# Approximate values from a learned model

We ran ML-r2SCAN+rVV10 with HSE06 band edges on hexagonal InN(101̄0)/cubic ScPdSb(100) and found that its VBO (film − the substrate) is -1.53 eV.
When non-crystalline Zn₀.₅₅Sn₀.₂₆In₀.₁₉O₁.₃₅₅ is calculated with ML-r2SCAN+rVV10 (remark: a learned potential made the glass), the tensile modulus is 108 GPa.
We ran ML-r2SCAN+rVV10 on ML MoSe₂ in contact with TiN(100) and found that its unrelaxed work of separation W_sep is 0.73 J/m^2.
When MnLa₂O₅ in P2₁/c, #14 is calculated with ML-r²SCAN, the conduction-band effective mass is 2.65 m_0.